Estimates from a network trained on simulations for materials that may not exist (not simulated directly):

C24H22N4O8S2 (P-1), Br on S's site by ML-hybrid DFT (HSE06) (remark: further charges may be stable) => (+/0) defect level above the top of the valence band 1.3 eV
ordered Mg0.25Zn0.75S (P-43m), Mg(Zn), Δμ at the growth limit of lowest defect ΔHf by ML-r²SCAN+rVV10 with HSE06 band edges (remark: further charges may be stable) => formation energy ΔEf with the Fermi level at the center of the bandgap 0.0 eV
PtRh4Si3 (R3m), (10-17) slab by ML-r²SCAN+rVV10 => surface energy σ 2.1 J/m2
ZnCl2 (zinc(II) chloride) (Pa-3) by ML-PBE0 (remark: without LO-TO splitting) => highest optical phonon frequency at Γ 289 cm⁻¹